Surrogate-model predictions

Within ML-predicted r²SCAN+rVV10, cubic SmRh(110)/tetragonal PbClF(001) (remark: this method failed a lab check: work of separation) is found to have a work of separation of 0.92 J/m2.
cubic TaC(100)/hexagonal CoSn(0001) was studied in ML-predicted r²SCAN+rVV10, where its work of separation equals 3.02 J/m2.
cubic LiGa(110)/tetragonal Ti₅Te₄(100) was studied in ML-predicted r²SCAN+rVV10, where its work of separation equals 0.72 J/m2.
Cu₃Au(111) on cuprite-type Cu₂O(111) was studied in ML-predicted r²SCAN+rVV10 (remark: this method failed a lab check: a work of adhesion's change between two substrates), where its work of separation equals 1.88 J/m2.
Within ML-predicted r²SCAN+rVV10, Ccce AuSn4(001) on I-42d CdGeAs2(101) (remark: this method failed a lab check: work of separation) is found to have a work of separation of 0.66 J/m2.
Within ML-predicted r²SCAN+rVV10, P63/mmc Tc(10-10) on R-3c InF3(10-11) (remark: this method failed a lab check: work of separation) is found to have a work of separation of 1.81 J/m2.
Ce(001) on zircon-type HfSiO₄(100) was studied in ML-predicted r²SCAN+rVV10 (remark: this method failed a lab check: a work of adhesion's change between two substrates), where its work of separation equals 1.48 J/m2.
Within ML-predicted r²SCAN+rVV10, hexagonal BN(0001)/orthorhombic BaZnOS(001) is found to have a work of separation of 0.28 J/m2.
Im-3m Mo(100) on Imm2 Cu2SnTe3(121) was studied in ML-predicted r²SCAN+rVV10, where its work of separation equals 2.93 J/m2.
Within ML-predicted r²SCAN+rVV10, hexagonal MoP(0001)/monoclinic NbAs₂(201̄) is found to have a work of separation of 4.13 J/m2.
R32 Ni3S2(01-12) on Pa-3 MgTe2(110) was studied in ML-predicted r²SCAN+rVV10 (remark: this method failed a lab check: work of separation), where its work of separation equals 1.14 J/m2.
Within ML-predicted r²SCAN+rVV10, orthorhombic FeP₂(101)/tetragonal AgLaOS(001) is found to have a work of separation of 1.48 J/m2.
Within ML-predicted r²SCAN+rVV10, orthorhombic PtGe(001)/cubic LuRh₂(100) is found to have a work of separation of 3.2 J/m2.
P6/mmm ZrB2(10-11) on P-31m Ta2N(11-2-1) was studied in ML-predicted r²SCAN+rVV10, where its work of separation equals 3.75 J/m2.
tetragonal V₃S(110)/hexagonal LaZn₅(101̄0) was studied in ML-predicted r²SCAN+rVV10, where its work of separation equals 2.19 J/m2.
Within ML-predicted r²SCAN+rVV10, orthorhombic TiSi(210)/cubic CaO(100) (remark: this method failed a lab check: work of separation) is found to have a work of separation of 0.99 J/m2.
Within ML-predicted r²SCAN+rVV10, tetragonal NbPd₃(112)/cubic LiGa(111) is found to have a work of separation of 2.13 J/m2.
hexagonal TaSi₂(0001)/orthorhombic BiTaO₄(010) was studied in ML-predicted r²SCAN+rVV10 (remark: this method failed a lab check: work of separation), where its work of separation equals 1.1 J/m2.
rhombohedral Sb(0001)/tetragonal Sn(101) was studied in ML-predicted r²SCAN+rVV10, where its work of separation equals 0.57 J/m2.
Within ML-predicted r²SCAN+rVV10, cubic CsPbBr₃(110)/cubic BeTe(110) is found to have a work of separation of 0.41 J/m2.
P-3m1 Li2CeP2(0001) on I4/mcm KInTe2(100) was studied in ML-predicted r²SCAN+rVV10, where its work of separation equals 0.3 J/m2.
Within ML-predicted r²SCAN+rVV10, I-4 Cu2ZnGeTe4(100) on Cmc21 Sr2Nb2O7(010) is found to have a work of separation of 0.21 J/m2.
Within ML-predicted r²SCAN+rVV10, tetragonal TiAl₃(112)/tetragonal CuBSe₂(101) (remark: this method failed a lab check: work of separation) is found to have a work of separation of 1.79 J/m2.
cubic NiSi₂(111)/cubic Al(100) was studied in ML-predicted r²SCAN+rVV10, where its work of separation equals 1.84 J/m2.